Calculated results with some random noise added

| Formula | Symmetry | System | Theory | Remark | Result |
|---|---|---|---|---|---|
| α-Al2O3 | - | substitutional Y on the Al sublattice beside Ga substituting for Al | approximate HSE06 | - | binding energy of the 0 complex 0.09 eV |
| polar orthorhombic HfO2 | Pca21 | La at a site normally held by Hf with the La_Hf substitutional defect as its nearest neighbour | approximate HSE06 | the host may rearrange around La_Hf–La_Hf(+1); the host may rearrange around La_Hf(+1) | binding energy associated with La_Hf(0) + La_Hf(+1) → La_Hf–La_Hf(+1) 0.58 eV |
| β-Ga2O3 | - | F on O's site next to Sn on Ga's site | approximate HSE06 | - | binding energy for F_O(+1) + Sn_Ga(+1) + 2 e⁻ → F_O–Sn_Ga(0) -0.17 eV |
| zinc-blende AlAs | F-43m | oxygen on the arsenic site paired with oxygen in place of one arsenic atom | approximate HSE06 | the host may rearrange around O_As–O_As(0) | complex binding energy, O_As(0) + O_As(0) → O_As–O_As(0) 1.54 eV |
| zinc-blende InP | - | Cd_In-Se_P pair | approximate HSE06 | - | fixed-charge binding energy for Cd_In(-1) + Se_P(+1) → Cd_In–Se_P(0) 0.48 eV |
| wurtzite GaN | - | In on Ga's site next to Li on Ga's site | approximate HSE06 | - | binding energy with the Fermi level at mid-gap 0.05 eV |
| hexagonal BN | - | nearest-neighbour pair of a single Be atom replacing B and the Mg-on-B substitution | approximate HSE06 | Be_B–Mg_B(0) has rearranged away from the named sites | complex binding energy, Be_B(-1) + Mg_B(+1) → Be_B–Mg_B(0) 1.9 eV |
| rutile GeO2 | P42/mnm | complex of a vacancy left by a missing Ge atom and As on the Ge sublattice at nearest-neighbour separation | approximate HSE06 | As_Ge–v_Ge can rearrange into a lower defect; v_Ge(-4) may not be converged; v_Ge can rearrange into a lower defect | binding energy (positive if they attract) (As_Ge(+1) + v_Ge(-4) → As_Ge–v_Ge(-3)) 1.91 eV |